# Surrogate-model predictions for materials that may not exist (not simulated directly)

## (100)-oriented hafnia surface (#33)
ML-r2SCAN+U results
E<sub>vac</sub> − E<sub>VBM</sub>: 7.4 eV

## (11-23)-oriented BaSn<sub>4</sub>(PO<sub>4</sub>)<sub>6</sub> surface (#148)
ML-r²SCAN results
E<sub>vac</sub> − E<sub>VBM</sub>: 7.1 eV

## (121)-oriented CsKPd surface (#62)
ML-r²SCAN results
E<sub>vac</sub> − E<sub>VBM</sub>: 2.2 eV

## (102)-oriented AgGeNbO<sub>5</sub> surface (#62)
ML-r2SCAN+rVV10 results
E<sub>vac</sub> − E<sub>VBM</sub>: 6.3 eV

## (112)-oriented KInTe<sub>2</sub> surface (#115)
ML-r2SCAN+rVV10 results
E<sub>vac</sub> − E<sub>VBM</sub>: 4.9 eV

## (213)-oriented LaMg<sub>2</sub>TaN<sub>4</sub> surface (#121)
ML-r²SCAN results
E<sub>vac</sub> − E<sub>VBM</sub>: 3.2 eV

## (010)-oriented BaCuF<sub>4</sub> surface (#14)
ML-r²SCAN results
E<sub>vac</sub> − E<sub>VBM</sub>: 6.2 eV

## (001)-oriented LaSb<sub>3</sub>Se<sub>6</sub> surface (#11)
ML-r²SCAN results
E<sub>vac</sub> − E<sub>VBM</sub>: 5.6 eV

## (0001)-oriented HgReBr<sub>6</sub> surface (#151)
ML-r2SCAN+rVV10 results
E<sub>vac</sub> − E<sub>VBM</sub>: 6.5 eV

## (100)-oriented diphosphorus triselenide surface (#12)
ML-r2SCAN+rVV10 results
E<sub>vac</sub> − E<sub>VBM</sub>: 5.2 eV

## (100)-oriented GeW<sub>2</sub>O<sub>7</sub> surface (#14)
ML-r2SCAN+U+rVV10 results
E<sub>vac</sub> − E<sub>VBM</sub>: 6.7 eV

## (0001)-oriented strontium metavanadate surface (#162)
ML-r²SCAN results
E<sub>vac</sub> − E<sub>VBM</sub>: 4.6 eV

## (10-1)-oriented NaBBiTaO<sub>6</sub> surface (#5)
ML-r²SCAN results
E<sub>vac</sub> − E<sub>VBM</sub>: 6.4 eV

## (100)-oriented BaAg<sub>2</sub>GeS<sub>4</sub> surface (#121)
ML-r²SCAN results
E<sub>vac</sub> − E<sub>VBM</sub>: 5.4 eV

## HfWSe4Br2 (C2), (001) surface
ML-r2SCAN+rVV10 results
E<sub>vac</sub> − E<sub>VBM</sub>: 5.9 eV

## (001)-oriented Cu<sub>2</sub>ZnGeO<sub>4</sub> surface (#121)
ML-r²SCAN results
E<sub>vac</sub> − E<sub>VBM</sub>: 4.7 eV